ML estimates:

ML-r²SCAN predicts that ScZnSi6Pt2 (Amm2) has a reflectance (dip in reflectance) of 48.6 %.
ML-r²SCAN gives Au2Mo (I4/mmm) a reflectance (dip in reflectance) of 54.7 %.
ML-r²SCAN gives Sc2NAu2 (Immm) a reflectance (dip in reflectance) of 36.5 %.
ML-r²SCAN gives ZrPt4Zn3 (R-3m) a reflectance (dip in reflectance) of 46.2 %.
ML-r²SCAN gives La6Mg23C (Fm-3m) a reflectance (dip in reflectance) of 62.4 %.
ML-r²SCAN predicts that Zn4Cu8Ni27Sn9 (P4/mmm) has a reflectance (dip in reflectance) of 37.0 %.
ML-r²SCAN gives NbVSiPt (Pmmm) a reflectance (dip in reflectance) of 50.8 %.
ML-r²SCAN gives Ce2HfZn2Ag6Pd3 (Pm) a reflectance (dip in reflectance) of 45.1 %.
ML-r²SCAN gives V4CuNi2Ru5W2 (R-3) a reflectance (dip in reflectance) of 60.8 %.
ML-r²SCAN predicts that InTi2CuC (P4/mmm) has a reflectance (dip in reflectance) of 44.2 %.
ML-r²SCAN gives MoTc7 (Fm-3m) a reflectance (dip in reflectance) of 63.8 %.
ML-r²SCAN gives SrMg4P2 (P4_2/mnm) a reflectance (dip in reflectance) of 37.1 %.
ML-r²SCAN gives V2W (Fd-3m) a reflectance (dip in reflectance) of 56.6 %.
ML-r²SCAN predicts that Sr5Cd4Zn (P4/mmm) has a reflectance (dip in reflectance) of 53.3 %.
ML-r²SCAN gives Sr3Sn2Si4 (C2/m) a reflectance (dip in reflectance) of 41.7 %.
ML-r²SCAN gives CrMn4Ni3 (P4/mmm) a reflectance (dip in reflectance) of 46.3 %.
ML-r2SCAN+rVV10 gives BaPd2As2 (P2_1/m) a reflectance (dip in reflectance) of 21.2 %.
ML-r²SCAN gives Ni4Zn3Sb (I4/mmm) a reflectance (dip in reflectance) of 33.7 %.
ML-r²SCAN gives Mg4ZrPd15 (P-42m) a reflectance (dip in reflectance) of 52.4 %.
ML-r²SCAN gives Sr6Nb5Ag (Cmmm) a reflectance (dip in reflectance) of 47.0 %.
ML-r²SCAN gives LaYMg2 (P4/mmm) a reflectance (dip in reflectance) of 52.8 %.
ML-r²SCAN predicts that Nb2Ir2Pd (C2/m) has a reflectance (dip in reflectance) of 55.7 %.
ML-r²SCAN predicts that LaCu2Co2 (I4/mmm) has a reflectance (dip in reflectance) of 53.1 %.
ML-r²SCAN gives Hf2Pd6Ge3 (P-62m) a reflectance (dip in reflectance) of 49.5 %.
ML-r²SCAN gives BaSrRhAs (Amm2) a reflectance (dip in reflectance) of 39.3 %.
ML-r²SCAN gives Sc4NSe2S (P2/m) a reflectance (dip in reflectance) of 20.1 %.
ML-r²SCAN predicts that ScCuAl (I4mm) has a reflectance (dip in reflectance) of 43.5 %.
ML-r²SCAN gives TiTaGaN (P-3m1) a reflectance (dip in reflectance) of 49.1 %.
ML-r²SCAN predicts that Zr5Rh2Ga2 (Cmce) has a reflectance (dip in reflectance) of 46.1 %.
ML-r²SCAN predicts that YHfPd17 (R3m) has a reflectance (dip in reflectance) of 53.6 %.
ML-r²SCAN gives Y3Pd8Ag (R3m) a reflectance (dip in reflectance) of 52.9 %.
ML-r²SCAN gives Ba3CuAl (Pmm2) a reflectance (dip in reflectance) of 41.0 %.